Q: What does ML-r²SCAN give for the (100) surface of Ca3FeO4 (Pm-3m)?
A: The E$_{surf}$ is 0.69 J/m2.

Task: estimate the ML-RPBE result for the (100) Zr$_2$Hf$_2$Mn$_2$Al$_5$ surface (No. 10).
Answer: RPBE adsorption energy of N -1.77 eV

Task: estimate the ML-HSEsol result for ErGaO$_3$ (No. 62) (remark: 4f levels left out).
Answer: estimated bandgap energy 5.95 eV

Q: What does ML-r2SCAN+rVV10 with HSE06 band edges give for the Be(0001)–fluorite-type CdF$_2$(111) interface?
A: The electron injection barrier is 0.36 eV.

Q: What does ML-r2SCAN+rVV10 with HSE06 band edges give for the Cu(111)–fluorite-type PbF$_2$(110) interface?
A: The electron injection barrier is 2.46 eV.

Q: What does ML-HSE06, on the structure from r2SCAN give for Ca$_3$GaCoO$_6$ (No. 167)?
A: The optical dielectric constant is 4.06.

Q: What does ML-r2SCAN+rVV10 with HSE06 band edges give for the Pd(111)–wurtzite-type GaN(10$\bar{1}$0) interface?
A: The electron injection barrier is 1.77 eV.

Q: What does ML-r²SCAN give for Nb$_4$AsPbS$_5$ (No. 87)?
A: The electrical resistivity at 300 K is 125 micro-ohm cm.

Q: What does ML-r²SCAN give for Ba$_2$NaLa$_3$P$_2$O$_{12}$ (No. 1)?
A: The shear modulus is 45.5 GPa.

Q: What does ML-r2SCAN+rVV10 with HSE06 band edges give for hexagonal TaSi$_2$(10$\bar{1}$0)/M'-type GdTaO$_4$(11$\bar{1}$) (remark: this method failed a lab check; 4f levels left out)?
A: The electron injection barrier is 1.13 eV.

Q: What does ML-PBEsol+SOC give for Hf$_2$Ge (No. 139)?
A: The electrical resistivity at 300 K is 28.2 micro-ohm cm.

Q: What does ML-r²SCAN give for amorphous HfO$_2$ with a crystalline W$_3$ZrN$_4$ overlayer (remark: a learned potential made the glass; this method failed a lab check)?
A: The eWF is 4.43 eV.

Q: What does ML-DD-RSH-CAM give for Hf on Y's site in Ca2YAgS4 (P2/m) (remark: further charges may be stable)?
A: The ε(0/+1) − E$_v$ is 2.48 eV.

Task: estimate the ML-r2SCAN+rVV10 result for C$_9$H$_{16}$DyNaO$_9$ (No. 2).
Answer: formation enthalpy -0.90 eV atom⁻¹

Q: What does an ML model of a dielectric-dependent hybrid+SOC give for β-Al1.25Ga0.75O3/β-Al1.5Ga0.5O3 on β-Al0.5Ga1.5O3(−201) (remark: this method failed a lab check)?
A: The conduction band offset (β-Al$_{1.5}$Ga$_{0.5}$O$_3$ relative to β-Al$_{1.25}$Ga$_{0.75}$O$_3$) is 0.18 eV.

Task: estimate the ML-r²SCAN result for Ir2Si on O-terminated diamond(001).
Answer: interface energy E$_{int}$ -1.11 J/m2